Machine-learning estimates, not calculations

Crystal; Space group; Case; Method; Remark; Result
cuprite Cu2O; -; Au on interstitial sites, q = -1; ML-predicted r2SCAN; -; activation energy for migration 0.46 eV
zincite (ZnO); -; Fe_Zn-Sb_Zn complex; ML-predicted HSE06; -; binding energy for Fe_Zn(+1) + Sb_Zn(+3) → Fe_Zn–Sb_Zn(+4) -1.18 eV
wurtzite GaN; P63mc; complex of a Cr_i interstitial and an extra, interstitial Ga atom; ML-predicted HSE06; -; binding energy (positive if they attract) (Cr_i(0) + Ga_i(+1) + e⁻ → Cr_i–Ga_i(0)) 1.54 eV
La2O3; P-3m1; migration of interstitial Zr, hexagonal, charge 0; ML-predicted HSE06; -; migration enthalpy 1.15 eV
hafnon (HfSiO4); -; Si vacancy paired with a Fe_i interstitial; ML-estimated HSE06; shallow levels aren't counted; +2/+1 ionization level above the VBM 1.59 eV
4H-SiC; P63mc; Be on C's site next to interstitial Cr; ML-predicted HSE06; shallow levels aren't counted; ε(0/-1) measured down from the conduction band edge 0.78 eV
tetragonal SrTiO3; -; P_O-W_Ti pair; ML-predicted HSE06; shallow levels aren't counted; +5/+3 level below the conduction band minimum 1.61 eV
zinc-blende InP; -; Se occupying one P site with C occupying one In site as its nearest neighbour; surrogate HSE06; -; binding energy of the pair in charge state +2 -0.17 eV
wurtzite AlN; P63mc; Na on Al's site next to a vacancy of Al; surrogate HSE06; -; complex binding energy for total charge -2 0.48 eV
monoclinic ZrO2; -; complex of Ca in place of one Zr atom and a Sn atom occupying a Zr site; ML-estimated HSE06; -; pair binding energy (Ca_Zr(-2) + Sn_Zr(0) → Ca_Zr–Sn_Zr(-2)) 0.16 eV
zinc-blende AlAs; -; interstitial Ru atoms [+2]; ML-estimated r2SCAN; -; migration enthalpy 1.47 eV
wurtzite BeO; -; vacancy of O next to interstitial Na; estimated HSE06; shallow levels aren't counted; transition level below conduction band (0/-1) 2.69 eV
monoclinic HfO2; -; Be on the Hf sublattice next to Fe substituting for Hf; ML-estimated HSE06; -; binding energy of the -1 complex 0.74 eV
Al2O3; -; Ta on the Al site paired with a Al vacancy in charge state -1, corundum; ML-estimated r2SCAN; -; energy barrier for diffusion (excluding formation) 2.84 eV
YF3; Pnma; Cu migration by the interstitial mechanism, orthorhombic, charge +2; ML-estimated r2SCAN; -; activation energy for migration 1.41 eV
zinc-blende CdTe; -; complex of a Ga_Te substitution and a Fe_i interstitial; ML-HSE06; -; association energy for Ga_Te(0) + Fe_i(+1) → Ga_Te–Fe_i(+1) 1.05 eV
α-quartz SiO2; -; nearest-neighbor pair of a lithium atom at an interstitial site and arsenic at an oxygen site; ML-HSE06; shallow levels aren't counted; transition level above valence band (+1/0) 2.72 eV
cubic CaF2; -; Ag_Ca-Ge_Ca pair; ML-HSE06; shallow levels aren't counted; +2/+1 level, VBM-referenced 1.56 eV
orthorhombic Si2N2O; -; nearest-neighbor pair of an extra, interstitial Cr atom and substitutional F on the O sublattice; ML-predicted HSE06; -; association energy for F_O(+1) + Cr_i(+2) → F_O–Cr_i(+3) -1.54 eV
β-Si3N4; P63/m; nearest-neighbor pair of a missing Si atom and As at a Si site; ML-predicted HSE06; -; energy released by the reaction As_Si(+1) + v_Si(-3) → As_Si–v_Si(-2) 2.19 eV
β-Ga2O3; -; interstitial Cu next to interstitial H; ML-estimated HSE06; shallow levels aren't counted; +3/+2 charge-state transition energy above the VBM 1.47 eV
ZnS; F-43m; Ba hopping via vacancies, zinc-blende, on Zn's site, paired with a vacancy of Zn, charge -2; ML-predicted r2SCAN; -; migration energy 1.87 eV
BN; F-43m; Ge_B-W_B complex; ML-predicted HSE06; -; binding energy (positive if they attract) (between neutral defects) 1.88 eV
2H-WS2; P63/mmc; Cr interstitial and Fe occupying one W site side by side; estimated HSE06; -; complex binding energy with E_F at the valence band's top 0.5 eV